Surrogate-model predictions for possibly hypothetical materials (not calculations)

ScCu2Zn10 in Fmmm by ML-DFT-r2SCAN -> interband imaginary permittivity ε″ at 0.5 eV 113
Cu2InSbSe4 in #1, temperature: 300 K by ML-DFT-r2SCAN -> Wigner coherence term as a percentage of total κL 9.5